Machine-learning estimates, not calculations

surrogate HSE06 run on monoclinic HfO2, La_Hf substitution paired with Re at a Hf site finished: binding energy of the pair in charge state -3 = -0.09 eV
ML-HSE06 run on 2H-WSe2 [P63/mmc], N at a site normally held by Se in the first coordination shell of P occupying one W site finished: fixed-charge binding energy (q = -2) = -0.51 eV
ML-estimated HSE06 run on Hf0.5Zr0.5O2 in hafnia's polar orthorhombic form, with Hf and Zr in alternate (001) planes, nearest-neighbor pair of a Sr_Hf substitution and In at a Zr site finished: stabilization energy of the pair in In_Zr(0) + Sr_Hf(+1) → In_Zr–Sr_Hf(+1) = 0.55 eV
ML-HSE06 run on rock-salt MgO, Y_Mg-V_O pair finished: binding energy in the neutral charge state = 0.91 eV
surrogate HSE06 run on hafnon, HfSiO4, I on O's site next to Te on O's site finished: binding energy (positive if they attract) (I_O(+1) + Te_O(+4) → I_O–Te_O(+5)) = -0.43 eV
ML-HSE06 run on rutile GeO2 [P42/mnm], Y_Ge-Cu_i pair finished: binding energy evaluated at the conduction band's bottom = 0.7 eV
ML-predicted HSE06 run on 4H-SiC, complex of antimony on the silicon site and scandium replacing a silicon atom finished: binding energy (positive if they attract) (Fermi level at the conduction band's bottom) = 0.34 eV
ML-predicted HSE06 run on molybdenite (MoS2) [P63/mmc], C on Mo's site next to interstitial Ni finished: defect-pair binding energy for C_Mo(-2) + Ni_i(0) → C_Mo–Ni_i(-2) = 1.1 eV
ML-predicted HSE06 run on α-Al2O3, Mo-on-Al substitution directly beside Nb at a site normally held by Al finished: binding energy of the pair in charge state +4 = -1.49 eV
surrogate HSE06 run on wurtzite BeO [P63mc], first-neighbour pair formed by Mo at a site normally held by Be and C occupying one O site finished: binding energy associated with C_O(+2) + Mo_Be(+2) → C_O–Mo_Be(+4) = -1.19 eV
estimated HSE06 run on zinc-blende ZnTe, first-neighbour pair formed by Ni at an interstitial site and a single Al atom replacing Zn finished: fixed-charge binding energy (q = +1) = 0.12 eV
surrogate HSE06 run on monoclinic Ga2O3, single Ga vacancy paired with a single Li interstitial at nearest-neighbour distance finished: association energy for v_Ga(0) + Li_i(+1) → v_Ga–Li_i(+1) = 1.5 eV
ML-estimated HSE06 run on β-Si3N4, Ba on Si's site next to C on Si's site finished: binding energy (positive if they attract) (Ba_Si(-2) + C_Si(-2) → Ba_Si–C_Si(-4)) = 0.09 eV
estimated HSE06 run on monoclinic ZrO2 [P21/c], nearest-neighbour configuration of a single W atom replacing Zr and one In atom in place of a host Zr atom finished: binding energy of the pair in charge state -1 = 0.11 eV
ML-predicted HSE06 run on wurtzite GaN [P63mc], complex of a C_N substitution and Ca replacing a Ga atom finished: binding energy (positive if they attract) (C_N(0) + Ca_Ga(-1) → C_N–Ca_Ga(-1)) = 0.41 eV
ML-estimated HSE06 run on wurtzite AlN, single Sc atom replacing Al as a nearest neighbour of Sr substituting for Al finished: Fermi-level-dependent binding energy at the valence band's top = -0.02 eV
surrogate HSE06 run on rutile SnO2 [P42/mnm], Ca_Sn substitutional defect next to Ga on the Sn sublattice finished: binding energy when E_F lies at the valence band's top = 0.82 eV
ML-predicted HSE06 run on BN [F-43m], extra Cr atom between lattice sites adjacent to a single Zn atom replacing B finished: binding energy (positive if they attract) (Fermi level at mid-gap) = 1.8 eV
ML-estimated HSE06 run on α-quartz SiO2, Sn at a site normally held by Si in the first coordination shell of an interstitial K atom finished: complex binding energy, Sn_Si(0) + K_i(+1) → Sn_Si–K_i(+1) = 0.22 eV
surrogate HSE06 run on zinc-blende GaAs [F-43m], Ga on As's site next to interstitial F finished: binding energy (positive if they attract) (Ga_As(0) + F_i(+1) → Ga_As–F_i(+1)) = 1.04 eV
ML-HSE06 run on α-Ge, Se substituting for Ge paired with Si in place of one Ge atom finished: association energy for Se_Ge(+2) + Si_Ge(0) + 2 e⁻ → Se_Ge–Si_Ge(0) = 0 eV
surrogate HSE06 run on SiGe, ordered as zinc blende (the real alloy is random), complex of a N atom occupying a Ge site and an extra, interstitial Be atom finished: stabilization energy of the pair in N_Ge(-1) + Be_i(0) → N_Ge–Be_i(-1) = 1.41 eV
ML-estimated HSE06 run on diamond cubic Si [Fd-3m], complex of a Nb atom occupying a Si site and interstitial H finished: binding energy of the complex formed via Nb_Si(+1) + H_i(-1) → Nb_Si–H_i(0) = 1.44 eV
ML-HSE06 run on InGaZnO4 [P2/m], complex of S on the O sublattice and the V_O defect at nearest-neighbour separation, an ordered alloy finished: binding energy (positive if they attract) (Fermi level at the conduction band's bottom) = 0.24 eV
estimated HSE06 run on alpha-SnO, Nb on the Sn sublattice next to the K_Sn substitutional defect finished: defect-pair binding energy for K_Sn(-1) + Nb_Sn(+1) → K_Sn–Nb_Sn(0) = 0.29 eV
ML-predicted HSE06 run on rutile (TiO2), vacant Ti site beside Se substituting for O finished: neutral complex dissociation energy = -1.42 eV
surrogate HSE06 run on hexagonal La2O3, complex of C replacing an O atom and Ga substituting for La finished: energy gain upon C_O(-1) + Ga_La(0) → C_O–Ga_La(-1) = 1.09 eV
estimated HSE06 run on 2H-WS2 [P63/mmc], Nb on W's site next to interstitial Na finished: neutral-state association energy = 1.97 eV
estimated HSE06 run on wurtzite ZnO [P63mc], I on the O site next to a H atom at an interstitial site finished: binding energy (positive if they attract) (Fermi level at the conduction band's bottom) = -0.43 eV
surrogate HSE06 run on CaF2 [Fm-3m], single F interstitial paired with a single Te atom replacing F at nearest-neighbour distance finished: E_B (neutral) = 3.78 eV
ML-predicted HSE06 run on bixbyite In2O3 [Ia-3], interstitial Cr beside P at an O site finished: binding energy (positive if they attract) (P_O(-1) + Cr_i(+1) → P_O–Cr_i(0)) = 1.05 eV